ML estimates for known or invented materials

ML-r2SCAN meta-GGA run on Ag3 In5 Mg2 Zn20 (P-62m) finished: product of resistivity and electron mean free path along the most favourable axis = 12 ×10⁻¹⁶ Ω m²